Machine-learning estimates, not calculations

Q: What does ML-HSE06 give for Sc substituting for Hf paired with a Cr interstitial in m-HfO2?
A: The binding energy (positive if they attract) (Sc_Hf(-1) + Cr_i(+1) → Sc_Hf–Cr_i(0)) is 0.53 eV.

Q: What does ML-HSE06 give for a nearest-neighbor pair of a Cu_i interstitial and selenium at a silicon site in c-Si?
A: The binding energy (positive if they attract) (Se_Si(0) + Cu_i(+1) → Se_Si–Cu_i(+1)) is 0.64 eV.

Task: estimate the surrogate HSE06 hybrid DFT result for Ta on Zr's site next to interstitial vanadium (V, which isn't a vacancy) in monoclinic ZrO2 (space group P21/c).
Answer: Eb ((Ta_Zr–vanadiumᵢ)•• from Ta_Zr• + vanadiumᵢ•, energy released on pairing) 0 eV

Task: estimate the estimated HSE06 result for a complex of substitutional Se on the C sublattice and a N atom at an interstitial site in 3C-SiC.
Answer: binding energy (positive if they attract) (Se_C(+2) + N_i(-1) → Se_C–N_i(+1)) 0.99 eV